YPt₂(110) on BaZrO₃(100) was studied in ML-r2SCAN+rVV10 (remark: this method failed a lab check), where its work of separation equals 2.00 J/m².
Within ML-DFT-r2SCAN, Sr₂ZnPd intermetallic (#11) is found to have a shear modulus of 14.8 GPa.
Within ML-r2SCAN+rVV10, P-4m2 InGaP2(100) [zincblende (110)] on Cmme Pb2OClF(010) (remark: this method failed a lab check) is found to have a work of separation of 0.49 J/m².
Within ML-r2SCAN+rVV10, amorphous Zn-Sn-O (cation ratio Zn:Sn = 93:7) (remark: a learned potential made the glass) is found to have a formation energy of -1.55 eV/atom.
Within ML-DFT-r2SCAN, the (20-21) surface of Er2OsAl3 (P63/mmc) is found to have a work function of 3.59 eV.
Within ML-r2SCAN+rVV10, TiAl(101) deposited on CeO₂(110) (remark: this method failed a lab check) is found to have a work of separation of 2.60 J/m².
Within ML-r2SCAN+rVV10, amorphous zirconium silicon oxide (Zr₀.₈Si₀.₂O₂) (remark: a learned potential made the glass) is found to have a formation energy of -3.51 eV/atom.
Within ML-HSE06 + spin-orbit coupling, the AlAsSb (Sb content 56.25%)/Hg₀.₁₂₅Cd₀.₈₇₅S₀.₆₈₇₅Se₀.₃₁₂₅ heterojunction grown on GaSb(001) (remark: this method failed a lab check) is found to have an electron barrier from the first layer into the second of -1.02 eV.